Estimates, from a fitted model

Columns: ML-estimated hardness [gigapascals]; ML-estimated formation enthalpy [eV/atom]
LaFe12: 6.1 0.01
hexagonal In4H13Os2F (P63/mmc): 1.99 -0.10
trigonal SBr4 (P31c): 0.500 -0.13
Cd2CoP2: 3.79 -0.28
Ti1.08Nb0.765V0.135Cr4.02: 8.9 -0.04
tetragonal Co5B3 (I4/mcm): 13.1 -0.25
Y6Ni4B3Pt3: 7.3 -0.72
Hf3As2: 6.7 -1.02
K3Sb2As5H6O18: 2.17 -1.46
NPd: 7.1 0.27
HfGa12: 2.82 -0.18
TbCoGe2: 4.17 -0.65
Ba2H3Cl: 2.00 -1.22
ScMg2Sb2: 3.31 -0.70
Li3AlC: 3.94 -0.14
Au3Sn: 2.03 -0.10
BaRh12P6: 9.2 -0.79
Y2.97Nd0.03Sc1.994Cr0.006Ga3O12: 12.6 -3.33
GdPtAl: 5.4 -1.12
YRh3Si (Pm-3m): 5.8 -0.91
Co1.764Ir0.036Sn: 6.4 -0.05
rhombohedral Nb0.054Ta0.486Fe0.37Al0.09 (R-3m): 11.9 -0.18
Fe2.01Mn0.03Mo2.98O7.3Se0.7: 6.5 -1.78
La3CSb: 3.26 -0.80